ML estimates (not simulated directly):

Be2VN3 [#36]; ML-r²SCAN; E_f -1.12 eV/atom
Mn3Ni24AgGe5Sb3 [#156]; ML-r²SCAN; G 60 GPa
ML WS2 in contact with Td-MoTe2; ML-r2SCAN+rVV10 with HSE06 band edges (remark: this method failed a lab check); electron injection barrier 0.95 eV
In0.125Ga0.875As/Al0.9375Ga0.0625As on GaAs(001); ML-HSE06+SOC (remark: this method failed a lab check); CBM of Al0.9375Ga0.0625As relative to In0.125Ga0.875As 0.28 eV
Si2Se [P2/c]; ML-r²SCAN; static dielectric constant κ 10.3
ordered Si2Sn0.5Ge13.5As3 [#2]; ML-r²SCAN; G 43.1 GPa
BiPO3(001) surface [#62]; ML-r²SCAN; ionization energy 5.40 eV
Ti3PtC [#167], neutral Vac_C, μ_C at the C-rich limit; ML-r²SCAN; energy of formation 2.72 eV
SnH6S2Cl6 [P321]; ML-r2SCAN+rVV10; estimated bandgap energy 3.00 eV
ordered Sr0.5Ca0.5O2 [#143], Li_Ca; ML-DD-RSH-CAM (remark: further charges may be stable); (0/+1) donor level above the valence band 1.64 eV
crystalline BaWRe2/a-HfO2 gate stack; ML-r²SCAN (remark: a learned potential made the glass; this method failed a lab check); effective work function (EWF) 3.40 eV
Pb2SnI2 [R-3m]; ML-r2SCAN+rVV10; estimated bandgap energy 0.46 eV